According to ML-r2SCAN+rVV10, CuPd(110) bonded to Ni2Si(100) (Co2Si structure) (remark: this method failed a lab check) has a work of interfacial separation per unit area of 3.5 J/m2.

At the ML-r2SCAN with HSE06 band edges level, a Mn-on-Ga antisite in GaMn2PO4 (space group Pmn2_1) (remark: further charges may be stable) shows a charge-state transition level (0/-) referenced to the VBM of 1.5 eV.

At the ML-r2SCAN+rVV10 level, a-Ti0.49La0.28Nb0.12Al0.11O1.865 (remark: a learned potential made the glass) shows an E-modulus of 103 GPa.

According to ML-r2SCAN, Na7CN2 (space group R-3m) has a modulus of rigidity (G) of 7 GPa.